Calculated results with some random noise added

When the 1NN complex of one Ta atom in place of a host Hf atom with Mg on the Hf sublattice in monoclinic HfO2 (P21/c) is calculated with approximate HSE06, the complex binding energy for total charge -1 is 0.64 eV.